| Compound | Symmetry | Theory | Remark | Result |
|---|---|---|---|---|
| amorphous B0.9Ca0.1O1.45 on 4H-SiC | - | ML-r²SCAN with hybrid band edges | a learned potential made the glass; this method failed a lab check | ΔEc (barrier for electrons) 3.10 eV |
| Na16TePd4Rh4S14N | P-1, No. 2 | ML-r²SCAN+rVV10 | - | modulus of rigidity (G) 18.9 GPa |